Machine-learning estimates, not calculations

With estimated r²SCAN+rVV10, we obtain for Ti₅Te₄ (110) [I4/m] on top of PdCoO₂ (0001) [R3̄m] an ideal work of separation (W_sep) of 2.96 J/m2.

Calculations on P63/mmc K3As(0001) on Fm-3m CdF2(111) with estimated r²SCAN+rVV10 yield an ideal work of separation (W_sep) of 0.72 J/m2.

Calculations on Ag (100) [Fm3̄m] on top of SrPd₂ (110) [Fd3̄m] with estimated r²SCAN+rVV10 yield an ideal work of separation (W_sep) of 2.04 J/m2.

Calculations on BaZnF₄ (010) [Cmc2₁] on top of CaSnO₃ (101̄4) [R3̄] with estimated r²SCAN+rVV10 yield an ideal work of separation (W_sep) of 1.05 J/m2.

With estimated r²SCAN+rVV10, we obtain for V₃B₂ (201) [P4/mbm] on top of KLuS₂ (101̄4) [R3̄m] (remark: this method failed a lab check: work of separation) an ideal work of separation (W_sep) of 1.31 J/m2.

Calculations on ZrAl₃ (001) [I4/mmm] on top of SrAg₅ (0001) [P6/mmm] with estimated r²SCAN+rVV10 yield an ideal work of separation (W_sep) of 2.32 J/m2.

Calculations on Imm2 Cu2SnTe3(101) on P6/mmm Li3N(11-20) with estimated r²SCAN+rVV10 (remark: this method failed a lab check: work of separation) yield an ideal work of separation (W_sep) of 1.37 J/m2.

Calculations on RbLaS₂ (101̄4) [R3̄m] on top of MgB₄ (101) [Pnma] with estimated r²SCAN+rVV10 yield an ideal work of separation (W_sep) of 1.34 J/m2.

With estimated r²SCAN+rVV10, we obtain for Pm-3m LaZn(110) on Fd-3m La2Zr2O7(110) (remark: this method failed a lab check: work of separation) an ideal work of separation (W_sep) of 1.19 J/m2.

With estimated r²SCAN+rVV10, we obtain for the NbSi₂ (112̄1) (C40 type)/Sr (001) interface (remark: this method has passed no lab check, and failed one on pairs that react) a separation work of 1.62 J/m2.

Calculations on Fm-3m AcH2(110) on P63/mmc WS2(0001) with estimated r²SCAN+rVV10 (remark: this method failed a lab check: work of separation) yield an ideal work of separation (W_sep) of 1.03 J/m2.

With estimated r²SCAN+rVV10, we obtain for LiH (100) [Fm3̄m] on top of Si₃Ge (112) [P4̄m2] [diamond structure (110)] an ideal work of separation (W_sep) of 0.46 J/m2.

Calculations on Fm-3m Ag(100) on Fm-3m RbCl(110) with estimated r²SCAN+rVV10 (remark: this method failed a lab check: work of separation) yield an ideal work of separation (W_sep) of 0.37 J/m2.

With estimated r²SCAN+rVV10, we obtain for V (100) [Im3̄m] on top of SnF₃ (100) [Fm3̄m] (remark: this method failed a lab check: work of separation) an ideal work of separation (W_sep) of 3.05 J/m2.

With estimated r²SCAN+rVV10, we obtain for P6/mmm AlB2(10-11) on P63/mmc Ti2GaN(0001) an ideal work of separation (W_sep) of 4.72 J/m2.

With estimated r²SCAN+rVV10, we obtain for Ti₃AlN (100) [Pm3̄m] on top of Zr₃Te (100) [I4̄] an ideal work of separation (W_sep) of 2.96 J/m2.

Calculations on Al₂O₃ (100) [C2/m] on top of LaCuOS (001) [P4/nmm] with estimated r²SCAN+rVV10 yield an ideal work of separation (W_sep) of 0.77 J/m2.

With estimated r²SCAN+rVV10, we obtain for Y₃TaO₇ (110) [C222₁] on top of BaAgP (0001) [P6₃/mmc] an ideal work of separation (W_sep) of 0.59 J/m2.

With estimated r²SCAN+rVV10, we obtain for TiGa₃ (001) [I4/mmm] on top of MnIr (112) [P4/mmm] an ideal work of separation (W_sep) of 3.99 J/m2.

Calculations on Ti₃AlN (100) [Pm3̄m] on top of LaPd₃ (110) [Pm3̄m] with estimated r²SCAN+rVV10 yield an ideal work of separation (W_sep) of 3.45 J/m2.

Calculations on PtSn₂ (110) [Fm3̄m] on top of Pt (100) [Fm3̄m] with estimated r²SCAN+rVV10 yield an ideal work of separation (W_sep) of 3.17 J/m2.

With estimated r²SCAN+rVV10, we obtain for Zr (101̄0) [P6₃/mmc] on top of Ni₃P (110) [I4̄] an ideal work of separation (W_sep) of 3.91 J/m2.

With estimated r²SCAN+rVV10, we obtain for TaN (101̄0) [P6̄m2] on top of SrNbO₃ (101) [Pnma] an ideal work of separation (W_sep) of 2.35 J/m2.

Calculations on HoRh (100) [Pm3̄m] on top of Ba₄As₂O (101) [I4/mmm] with estimated r²SCAN+rVV10 (remark: this method failed a lab check: work of separation) yield an ideal work of separation (W_sep) of 1.72 J/m2.